Rough figures, taken from calculations and perturbed at random

Hf on Al's site next to a vacancy of Al in rhombohedral LaAlO3 was studied in approximate HSE06 (remark: the host may rearrange around Hf_Al–v_Al(+2); the host may rearrange around Hf_Al–v_Al(+1)), where its transition level for +2/+1 relative to the VBM equals 0.73 eV.

Within approximate HSE06, indium at a zirconium site in monoclinic ZrO2 (P21/c) is found to have a 0/-1 charge-state transition energy above the VBM of 0.34 eV.

La on the Hf sublattice and the O monovacancy on neighbouring sites in Hf0.5Zr0.5O2 in hafnia's polar orthorhombic form, with Hf and Zr in alternate (001) planes was studied in approximate HSE06, where its ε(-1/-2) above the valence band maximum equals 5.25 eV.

Within approximate HSE06, substitutional Si on the N sublattice beside B in place of one Si atom in β-Si3N4 (remark: B_Si–Si_N(0) can rearrange into a lower defect; B_Si–Si_N(-2) can rearrange into a lower defect; B_Si–Si_N can rearrange into a lower defect) is found to have a 0/-2 thermodynamic level (from VBM) of 3.76 eV.

A Se_Si substitution beside Ge replacing a Si atom in silicon was studied in approximate HSE06, where its E(+1/0) − E_VBM equals 0.33 eV.

Within approximate HSE06, the nearest-neighbour pair of substitutional B on the Si site and the Sn-on-Si substitution in α-quartz SiO2 (remark: the host may rearrange around B_Si–Sn_Si(-3); B_Si–Sn_Si(-3) may not be converged) is found to have a location of ε(-1/-3) above the valence band edge of 7.25 eV.

The nearest-neighbour pair of substitutional W on the Hf site and the Sc-on-Hf substitution in monoclinic HfO2 was studied in approximate HSE06, where its ε(0/-1) referenced to the valence band edge equals 3.47 eV.

Within approximate HSE06, an extra H atom between lattice sites directly beside Cl at a site normally held by Te in zinc-blende CdTe is found to have a transition level above valence band (+2/0) of 0.39 eV.

The F_O-H_i pair in corundum (Al2O3) was studied in approximate HSE06 (remark: a lower state of F_O–H_i(+3) may be missing), where its location of ε(+3/+2) above the valence band edge equals 0.15 eV.

A Ca_Sn substitution in tetragonal rutile SnO2 was studied in approximate HSE06, where its energy of the +1/0 transition above the valence band top equals -0.22 eV.

The Ge vacancy immediately neighbouring As occupying one Ge site in rutile GeO2 was studied in approximate HSE06 (remark: the host may rearrange around As_Ge–v_Ge(0); As_Ge–v_Ge can rearrange into a lower defect), where its position of the 0/-2 level above the VBM equals 1.54 eV.

Within approximate HSE06, Al on Si's site next to N on O's site in zircon, ZrSiO4 (remark: Al_Si–N_O(+6) has rearranged away from the named sites; Al_Si–N_O(+6) may not be converged; Al_Si–N_O(+4) has rearranged away from the named sites) is found to have a E(+6/+4) − E_VBM of 0.96 eV.

A vacancy on the N sublattice immediately neighbouring Al substituting for Si in Si2N2O (Cmc21) was studied in approximate HSE06 (remark: Al_Si–v_N(+2) can rearrange into a lower defect; Al_Si–v_N can rearrange into a lower defect), where its +2/0 thermodynamic level (from VBM) equals 0.78 eV.

A nearest-neighbor pair of Ti in place of one Hf atom and substitutional B on the Si sublattice in hafnon, HfSiO4 was studied in approximate HSE06, where its energy of the -2/-3 transition above the valence band top equals 6.06 eV.

Within approximate HSE06, In vacancy in CuAu-I ordered InGaAs2 (P-4m2) (an ordered alloy) (remark: v_In can rearrange into a lower defect) is found to have a (-1/-2) level measured from the valence band maximum of 0.85 eV.

Within approximate HSE06, Zr at a site normally held by Al in the first coordination shell of the H interstitial in wurtzite AlN (P63mc) (remark: at or just beyond a band edge in HSE06) is found to have a transition level above valence band (-1/-2) of 6.23 eV.

A complex of Zn substituting for Ga and a missing Sb atom in zinc-blende GaSb was studied in approximate HSE06 (remark: the host may rearrange around Zn_Ga–v_Sb(-2)), where its thermodynamic 0/-2 level above the valence band equals 0.44 eV.

Within approximate HSE06, the B_Be-V_Be pair in wurtzite BeO (P63mc) (remark: some electrons of B_Be–v_Be(-5) may be the host's own; B_Be–v_Be(-5) may not be converged) is found to have a transition level above valence band (-3/-5) of 9.28 eV.

Substitutional indium on the zinc sublattice next to a vacancy on the selenium site in zinc-blende ZnSe was studied in approximate HSE06, where its E(+3/+1) − E_VBM equals 0.67 eV.

Within approximate HSE06, a complex of one H atom in an interstitial position and substitutional Li on the Zn site at nearest-neighbour separation in crystalline InGaZnO4, with Ga and Zn ordered in rows is found to have a thermodynamic +1/0 level above the valence band of -0.1 eV.

Within approximate HSE06, Zr occupying one Sc site in the first coordination shell of Si at a site normally held by Sc in cubic Sc2O3 is found to have a (-1/-2) level measured from the valence band maximum of 5.34 eV.

Within approximate HSE06, the Al_Ti-Y_Ti complex in anatase TiO2 is found to have a 0/-2 level relative to the VBM of 0.95 eV.

O on As's site in zinc-blende GaAs was studied in approximate HSE06 (remark: the host may rearrange around O_As(-1)), where its +1/-1 thermodynamic level (from VBM) equals 0.99 eV.

Within approximate HSE06, one Fe atom in place of a host Ga atom paired with S substituting for O at nearest-neighbour distance in β-Ga2O3 is found to have a 0/-1 level, VBM-referenced of 3.8 eV.

W on the In sublattice with Ge occupying one In site as its nearest neighbour in cubic In2O3 was studied in approximate HSE06, where its position of the +4/+2 level above the VBM equals 3 eV.

Within approximate HSE06, a nearest-neighbor pair of fluorine substituting for nitrogen and arsenic substituting for nitrogen in wurtzite GaN is found to have an energy of the +2/0 transition above the valence band top of 1.96 eV.

Within approximate HSE06, the nearest-neighbour pair of Si on the Y sublattice and N occupying one O site in cubic Y2O3 (Ia-3) is found to have a transition level above valence band (+2/+1) of 1.72 eV.